Rough figures, taken from calculations and perturbed at random

4H-SiC, Cl substituting for C adjacent to the Ga-on-Si substitution by approximate HSE06 -> (-1/-2) level measured from the valence band maximum 3.05 eV
zinc-blende SiGe [F-43m], vacancy on the germanium site, an ordered alloy by approximate HSE06 (remark: v_Ge(-1) can rearrange into a lower defect; v_Ge(-2) can rearrange into a lower defect) -> ε(-1/-2) above the valence band maximum 0.75 eV
rock-salt MgO, single Sc atom replacing Mg directly beside one Li atom in place of a host Mg atom by approximate HSE06 -> (+1/0) level measured from the valence band maximum 0.13 eV
zinc-blende GaAs, interstitial Li atom and N substituting for As side by side by approximate HSE06 (remark: the host may rearrange around N_As–Li_i(-1)) -> energy of the +1/-1 transition above the valence band top 1.37 eV
2H-WS2, vacancy of S next to a vacancy of W by approximate HSE06 (remark: a lower state of v_S–v_W(-1) may be missing) -> position of the -1/-2 level above the VBM 1.18 eV
HfO2 [Pca21], nearest-neighbour configuration of interstitial H and one Mg atom in place of a host Hf atom by approximate HSE06 -> ε(-1/-3) referenced to the valence band edge 4.47 eV
monoclinic ZrO2, nearest-neighbour pair of substitutional Si on the Zr site and Sc occupying one Zr site by approximate HSE06 (remark: some electrons of Sc_Zr–Si_Zr(-2) may be the host's own) -> position of the -1/-2 level above the VBM 4.29 eV
HfZrO4 [Pc], nearest-neighbour configuration of C substituting for O and Sr substituting for Hf, an ordered alloy by approximate HSE06 -> transition level above valence band (-3/-4) 4.05 eV
hexagonal La2O3 [P-3m1], V_La vacancy by approximate HSE06 (remark: the host may rearrange around v_La(0); the host may rearrange around v_La(-1)) -> E(0/-1) − E_VBM 1.25 eV
zinc-blende ZnSe, vacancy of Se next to a vacancy of Zn by approximate HSE06 -> transition level above valence band (0/-2) 2.44 eV
α-Al2O3, interstitial O atom with H at an interstitial site as its nearest neighbour by approximate HSE06 -> ε(+1/-1) − E_V 3.97 eV
sinoite (Si2N2O), N_O-V_O pair by approximate HSE06 -> +1/0 thermodynamic level (from VBM) 1.82 eV
cubic InP [F-43m], nearest-neighbor pair of a V_P vacancy and Si on the In site by approximate HSE06 (remark: at or just beyond a band edge in HSE06) -> ε(0/-1) referenced to the valence band edge 1.46 eV
beta-Si3N4 [P63/m], O on N's site next to O on N's site by approximate HSE06 (remark: the host may rearrange around O_N–O_N(-2); some electrons of O_N–O_N(-3) may be the host's own) -> -2/-3 level, VBM-referenced 5.68 eV
zircon, ZrSiO4, Al on the Si sublattice next to substitutional N on the O site by approximate HSE06 (remark: Al_Si–N_O(+4) has rearranged away from the named sites) -> position of the +4/+3 level above the VBM 1.78 eV
HfSiO4 [I41/amd], Y at a site normally held by Hf next to a single O vacancy by approximate HSE06 -> -2/-3 ionization level above the VBM 7.12 eV
α-quartz SiO2, Sn on Si's site by approximate HSE06 -> transition level above valence band (0/-1) 6.17 eV
wurtzite GaN, oxygen on the nitrogen site beside oxygen on the nitrogen site by approximate HSE06 -> ε(+2/0) above the valence band maximum 3.56 eV
β-Ga2O3, nearest-neighbour configuration of C substituting for O and Cl occupying one O site by approximate HSE06 -> transition level for +1/-1 relative to the VBM 2.7 eV
silicon, Te-on-Si substitution paired with the Se_Si substitutional defect at nearest-neighbour distance by approximate HSE06 -> +2/+1 charge-state transition energy above the VBM 0.73 eV
Ge-I, nearest-neighbor pair of a F_i interstitial and a B_Ge substitution by approximate HSE06 -> transition level above valence band (0/-2) 0.57 eV
bulk 2H-WSe2, P occupying one Se site paired with a vacant Se site at nearest-neighbour distance by approximate HSE06 -> ε(0/-1) − E_V 0.72 eV
rutile TiO2 [P42/mnm], titanium vacancy by approximate HSE06 (remark: sensitive to the host's soft mode; the host may rearrange around v_Ti(0)) -> transition level above valence band (0/-4) 1.17 eV
InGaZnO4 [P2/m], vacancy of In next to a vacancy of O, an ordered alloy by approximate HSE06 (remark: the host may rearrange around v_In–v_O(+2); a lower state of v_In–v_O(+2) may be missing) -> position of the +2/0 level above the VBM 0.44 eV
bixbyite In2O3 [Ia-3], N on O's site next to W on In's site by approximate HSE06 -> +4/+2 charge-state transition energy above the VBM 0.67 eV
zinc-blende BN, Mg on B's site next to Mg on B's site by approximate HSE06 -> thermodynamic charge transition level (-1/-2) from the valence band 1.89 eV
zinc-blende ZnS [F-43m], Al_Zn substitution next to Cl on the S site by approximate HSE06 (remark: Al_Zn–Cl_S(+2) is lower with its parts further apart; the host may rearrange around Al_Zn–Cl_S(0)) -> position of the +2/0 level above the VBM 2.64 eV
diamond (C), nearest-neighbour configuration of a single Be atom replacing C and a single B atom replacing C by approximate HSE06 -> ε(-1/-2) referenced to the valence band edge 3.51 eV